Estimated by a model fitted to DFT

Formula  Symmetry  System  Theory  Result
α-Al2O3  -  Ga on the Al site beside a Fe atom occupying an Al site  surrogate HSE06  binding energy in the neutral charge state 0 eV
monoclinic ZrO2  P21/c  As on O's site next to interstitial Mn  estimated HSE06  binding energy of the neutral pair 2.04 eV
wurtzite GaN  -  nearest-neighbour configuration of one Al atom in place of a host Ga atom and Y at a site normally held by Ga  surrogate HSE06  binding energy (attraction positive) for Al_Ga(0) + Y_Ga(0) → Al_Ga–Y_Ga(0) 0.03 eV
3C-SiC  -  N replacing a C atom beside Ga at a C site  ML-estimated HSE06  binding energy when E_F lies at the conduction band's bottom 0.71 eV
bixbyite In2O3  -  Ca_In-P_O complex  ML-predicted HSE06  binding energy (positive if they attract) (between neutral defects) 2.14 eV
monoclinic HfO2  -  In at a Hf site paired with La on the Hf site  estimated HSE06  energy lowering upon pairing, In_Hf(+1) + La_Hf(0) → In_Hf–La_Hf(+1) 1.25 eV
crystalline InGaZnO4, with Ga and Zn ordered in rows  -  Sn_Ga-Co_i pair  estimated HSE06  pair binding energy (Sn_Ga(+1) + Co_i(+1) → Sn_Ga–Co_i(+2)) -0.42 eV
quartz-type GeO2  -  nearest-neighbour configuration of a single Na atom replacing Ge and Sn at a site normally held by Ge  surrogate HSE06  binding energy for Na_Ge(-1) + Sn_Ge(0) → Na_Ge–Sn_Ge(-1) 0.56 eV
orthorhombic Si2N2O  -  Cl on N's site next to a vacancy of O  ML-HSE06  binding energy (positive if they attract) (Cl_N(+1) + v_O(0) → Cl_N–v_O(+1)) 0.97 eV
Hf0.5Zr0.5O2 in hafnia's polar orthorhombic form, with Hf and Zr in alternate (001) planes  -  La_Hf-Hf_i complex  ML-HSE06  binding energy associated with La_Hf(-1) + Hf_i(0) → La_Hf–Hf_i(-1) 0.49 eV
wurtzite AlN  P63mc  Li on Al's site next to interstitial Na  ML-predicted HSE06  reaction energy gain for Li_Al(-1) + Na_i(+1) → Li_Al–Na_i(0) 1.34 eV
cuprite Cu2O  -  extra Cr atom between lattice sites and one Fe atom in place of a host Cu atom on neighbouring sites  estimated HSE06  complex binding energy for total charge +2 -0.04 eV